{"formula": "triclinic Y₂Pt(SO₄)₂(TeO₃)₂", "sg": "P-1", "case": "(001) facet, from the bulk band edges", "xc": "ML-r²SCAN", "ionisation energy [eV]": 6.43}
{"formula": "Ca5SnTe6", "sg": "C2/m", "case": "(100) surface, from the bulk band edges", "xc": "ML-r2SCAN+rVV10", "ionisation energy [eV]": 4.64}
{"formula": "monoclinic Mg₂ZnO₃", "sg": "Cc", "case": "(010) facet, from the bulk band edges", "xc": "ML-r²SCAN", "ionisation energy [eV]": 5.99}
{"formula": "rhombohedral lithium hexafluoroantimonate (LiSbF₆)", "sg": "R-3", "case": "(10-14) facet, from the bulk band edges", "xc": "ML-HSE", "ionisation energy [eV]": 12.06}
{"formula": "monoclinic LuEr₃S₆", "sg": "P2₁/m", "case": "(001) facet, from the bulk band edges", "xc": "ML-r²SCAN", "remark": "4f levels left out", "ionisation energy [eV]": 5.34}
{"formula": "triclinic Tl₂CrTi₂S₆", "sg": "P-1", "case": "(001) facet, from the bulk band edges", "xc": "ML-r2SCAN+rVV10", "ionisation energy [eV]": 3.63}
{"formula": "MnPtRh2O6", "sg": "R3", "case": "(10-11) surface, from the bulk band edges", "xc": "ML-HSE", "ionisation energy [eV]": 5.92}
{"formula": "orthorhombic indium antimonate (InSbO₄)", "sg": "Cmmm", "case": "(131) facet, from the bulk band edges", "xc": "ML-HSE", "ionisation energy [eV]": 8.37}
{"formula": "cubic Ti₃Sb₄O₁₂", "sg": "I-43d", "case": "(310) facet, from the bulk band edges", "xc": "ML-HSE", "ionisation energy [eV]": 7.06}
{"formula": "monoclinic Pb₃O(OH)₂Br₂", "sg": "C2/m", "case": "(001) facet, from the bulk band edges", "xc": "ML-HSE", "ionisation energy [eV]": 6.81}
{"formula": "Pb2ZrHfO6", "sg": "I4mm", "case": "(100) surface, from the bulk band edges", "xc": "ML-HSE", "ionisation energy [eV]": 6.16}
{"formula": "Na3Ba2UO6", "sg": "C2/m", "case": "(11-2) surface, from the bulk band edges", "xc": "ML-r2SCAN+U", "ionisation energy [eV]": 2.94}